fcc gallium, isolated La solute atom by ML-r²SCAN → heat of solution from its element -0.77 eV
amorphous Hf52Nb44Te4 oxide by ML-r2SCAN+rVV10 (remark: a learned potential made the glass) → formation energy -3.23 eV/atom
junction between GaAsP (P content 87.5%) and ZnSe on a (110) GaAs<sub>0.33</sub>P<sub>0.67</sub> substrate by ML-HSE06+SOC (remark: this method failed a lab check) → electron barrier from the first layer into the second -0.17 eV
amorphous Ge39Al11Se50 by ML-r²SCAN (remark: a learned potential made the glass) → static dielectric constant 18.0
non-crystalline WBN (atomic ratio W:B:N = 60:16:24) by ML-r²SCAN (remark: a learned potential made the glass) → formation energy 0.04 eV/atom
a-Si<sub>0.8</sub>Ta<sub>0.2</sub>O<sub>1.28</sub>P<sub>0.55</sub>/SiGe heterojunction by ML-r2SCAN with hybrid band edges (remark: a learned potential made the glass; this method failed a lab check) → electron barrier 2.17 eV
non-crystalline Sr–La–O (35.8 at.% Sr, 11.3 at.% La and 52.8 at.% O) by ML-r2SCAN+rVV10 (remark: a learned potential made the glass) → density 4.79 g/cm³
(211)-oriented Ag1 F2 O1 surface (P-1, #2) by ML-r2SCAN+rVV10 → ionization potential 7.60 eV
non-crystalline GeTeSe (atomic ratio Ge:Te:Se = 7:80:13) by an ML model of a learned potential → density 5.51 g/cm³
AlGaN<sub>2</sub>(0001)/BaGe interface by ML-r2SCAN with HSE06 band edges (remark: this method failed a lab check) → electron barrier 0.71 eV
ZnV2O6 (C2/m), interstitial H by ML-r2SCAN with HSE06 band edges (remark: further charges may be stable) → transition level above valence band (+1/0) 2.43 eV
Pbcn W2C(010) on F-43m CdS(110) by ML-r2SCAN+rVV10 with HSE06 band edges (remark: this method failed a lab check) → electron barrier 0.06 eV
C<sub>24</sub>H<sub>26</sub>F<sub>2</sub>O<sub>2</sub>Ge<sub>2</sub> (P-1, #2) by ML-r2SCAN+rVV10 → predicted band gap 3.63 eV
Sr5NiPt2Zn2 (Cmcm), (010) surface by ML-RPBE → adsorption energy of S by RPBE -2.43 eV
As2 Mg2 Ni5 P4 Sc3 (P6<sub>3</sub>/mmc, #194) by ML-r²SCAN → bulk modulus 128 GPa
NiAl(110) on SnO<sub>2</sub>(110) by ML-r2SCAN+rVV10 (remark: this method failed a lab check) → work of separation 1.74 J/m²
Ge(111)/Pd<sub>2</sub>B interface by ML-r²SCAN → interface energy 0.19 J/m²
Ca4 F10 Ru1 (C2/m, #12) by ML-HSE → predicted band gap 3.63 eV
(30-31)-oriented Po7 Te1 Th4 surface (P321, #150), from the bulk band edges by ML-r2SCAN+rVV10 → ionization potential 4.72 eV
Ca1 O6 Ru1 S1 (P-31c, #163) by ML-r2SCAN and HSE06 → static dielectric constant 11.5
amorphous Ag40Se60 by ML-r2SCAN+rVV10 (remark: a learned potential made the glass) → Young's modulus 32.8 GPa
hexagonal BN(0001) with an InOF(011) overlayer by ML-r2SCAN+rVV10 with HSE06 band edges → valence offset (film less substrate) -1.63 eV
Hf4IrCu (Cmmm) by ML-r²SCAN → shear modulus 68 GPa
non-crystalline Si–P–Al–O (15.8 at.% Si, 13 at.% P, 2.8 at.% Al and 68.4 at.% O) by ML-r²SCAN (remark: a learned potential made the glass) → static dielectric constant 4.23